crystal, theory, interface dipole [eV]
tetragonal BiOBr (001)/tetragonal CuInS2 (110) interface, ML-r2SCAN+rVV10, -0.3